ML estimates for known or invented materials:

Crystal, Space group, Functional, Electron effective mass [electron masses]
KBrF2, R-3m, ML-r2SCAN, 1.01